Neural-network predictions for known or invented materials (not first-principles results):

In₀.₄₃₇₅Ga₀.₅₆₂₅As₀.₉₃₇₅Sb₀.₀₆₂₅–In₀.₈₁₂₅Ga₀.₁₈₇₅As₀.₃₇₅P₀.₆₂₅ heterointerface (substrate: GaAs(001)) by ML-HSE06 with spin–orbit coupling (remark: this method failed a lab check) → VBO (In₀.₄₃₇₅Ga₀.₅₆₂₅As₀.₉₃₇₅Sb₀.₀₆₂₅ − In₀.₈₁₂₅Ga₀.₁₈₇₅As₀.₃₇₅P₀.₆₂₅) 0.36 eV